Learned estimates of DFT results for possibly hypothetical materials (not simulated directly).

We ran ML-r²SCAN on Al7Pt5Y in Imm2 and found that its formation energy from the elements is -1.08 eV/atom.
We ran ML-r2SCAN+rVV10 on RbF·2H2O in Pmc21 and found that its modulus of elasticity in shear is 8.2 GPa.
We ran ML-r2SCAN+rVV10 on melt-quenched amorphous (La2O3)0.69(P2O5)0.31 (remark: a learned potential made the glass) and found that its formation energy E_f is -3.43 eV/atom.
When the interface between Pd3Mo and amorphous HfSiO4 is calculated with ML-r²SCAN (remark: a learned potential made the glass), the unrelaxed work of adhesion is 0.70 J/m^2.
We ran ML-r2SCAN and r2SCAN+rVV10 on Ga2ZnSe4 in P21/m and found that its ion-clamped dielectric constant is 6.63.
When the orthorhombic CrB (010) surface is calculated with ML-RPBE, the adsorption energy of atomic nitrogen at the GGA-RPBE level is -1.24 eV.
When AuAg2Cu12Zr3 in F-43m is calculated with ML-r2SCAN+rVV10, the bulk elastic modulus is 161 GPa.
We ran ML-r2SCAN+rVV10 with HSE06 band edges on N on O's site in MoO2 in R3m (remark: further charges may be stable) and found that its (0/−) thermodynamic transition level above the valence band edge is 0.32 eV.
When melt-quenched amorphous (SiO2)0.6(HfO2)0.37(SrO)0.03 is calculated with ML-r2SCAN+rVV10 (remark: a learned potential made the glass), the elastic modulus (E) is 79 GPa.
We ran ML-r2SCAN with HSE06's shift on melt-quenched amorphous (SiO2)0.57(CaO)0.25(MgO)0.18 (remark: a learned potential made the glass; this method failed a lab check) and found that its predicted optical band gap (Tauc) is 6.35 eV.
When Ra2CuO6H6 in P21/c is calculated with ML-HSE06, the predicted band gap is 4.32 eV.
We ran ML-r²SCAN on melt-quenched amorphous Si0.84Sc0.16O1.326N0.396 (remark: a learned potential made the glass) and found that its energy of formation is -2.52 eV/atom.
When the Pt3As2Se2 (110) surface in I213 is calculated with ML-r²SCAN, the surface energy γ is 0.61 J/m^2.
When F replacing O (F_O) in huntite CaMg3C4O12 is calculated with ML-r2SCAN with HSE06 band edges (remark: further charges may be stable), the (+/0) thermodynamic transition level above the valence band edge is 3.89 eV.
When melt-quenched amorphous (SnO2)0.751(Al2O3)0.105(WO3)0.144 is calculated with ML-r2SCAN+rVV10 (remark: a learned potential made the glass), the formation energy E_f is -2.04 eV/atom.
We ran ML-HSE06 on a learned potential's paths on Zn vacancy hopping in wurtzite-derived WZn3N4 (ion charge: 2, path: the easiest) and found that its Em is 1.20 eV.
We ran ML-r2SCAN+rVV10 on amorphous Mg57Zr43 oxynitride with 41% N (remark: a learned potential made the glass) and found that its formation energy E_f is -2.40 eV/atom.
We ran ML-r²SCAN on NbTaCuTe4 in Pm and found that its bulk elastic modulus is 57 GPa.
We ran ML-r2SCAN with HSE06 band edges on Nb replacing Zr (Nb_Zr) in Zr3SiO8 in I-42m (remark: further charges may be stable) and found that its (0/−) thermodynamic transition level above the valence band edge is 4.51 eV.
When the PtSn6Ga16La2Ba9 (001) surface in I4/mmm is calculated with ML-RPBE, the adsorption energy of atomic oxygen at the GGA-RPBE level is -0.61 eV.
When melt-quenched amorphous B56H44 (at.%, 2.753 g/cc) is calculated with ML-r2SCAN+rVV10 (remark: a learned potential made the glass), the elastic modulus (E) is 487 GPa.
We ran ML-r2SCAN and r2SCAN+rVV10 on ZnTl2I4 in P21 and found that its static dielectric constant is 12.9.
We ran ML-r2SCAN with hybrid band edges on the amorphous Si0.8Ti0.2O2/Si insulator-semiconductor interface (remark: a learned potential made the glass; this method failed a lab check) and found that its CBO (insulator minus the semiconductor) is 1.71 eV.
When Sn3Cr2AlAu4 in P3m1 is calculated with ML-r²SCAN, the Drude plasma frequency is 3.92 eV.
We ran ML-r²SCAN on PbMgCr2O8 in P-3m1 and found that its mh* is 2.35 m₀.
We ran ML-r2SCAN with hybrid band edges on the amorphous Hf0.6Ti0.4O2/1L MoSe2 insulator-semiconductor interface (remark: a learned potential made the glass; this method failed a lab check) and found that its CBO (insulator minus the semiconductor) is 0.91 eV.
We ran ML-r²SCAN on TaC on top of 3C-SiC(110) and found that its interfacial energy is 2.72 J/m^2.
When Nb on Zr's site in Lu2ZrO5 in Cmcm is calculated with ML-r2SCAN with HSE06 band edges (remark: further charges may be stable), the (+/0) thermodynamic transition level above the valence band edge is 4.08 eV.
We ran ML-r2SCAN with HSE06 band edges on C replacing O (C_O) in V2ZnO6 in C2/m (remark: further charges may be stable) and found that its (+/0) thermodynamic transition level above the valence band edge is 2.69 eV.
When a neutral Cu monovacancy (V_Cu) in BiCuO2 in I-42d (Cu-rich) is calculated with ML-r2SCAN+rVV10, the formation energy is -0.14 eV.
When Tl5Rb8Br in I-4 is calculated with ML-r²SCAN, the Drude plasma frequency is 1.01 eV.
We ran ML-r²SCAN on melt-quenched amorphous Ta0.59Si0.41O1.148N0.765 (remark: a learned potential made the glass) and found that its energy of formation is -2.07 eV/atom.